Output of a DFT surrogate for known or invented materials.

Within ML-DFT (r2SCAN), a neutral Pd vacancy in monoclinic Pd6Cu2Sn [C2/m, No. 12] (Pd-rich conditions) is found to have a ΔEf of 0.99 eV.
Within ML-r²SCAN+rVV10 with HSE06 band edges, Cm AlGa3N4(010) [wurtzite (11-20)] on P42/nmc HfO2(101) is found to have a VBM of AlGa3N4 relative to HfO2 of 1.81 eV.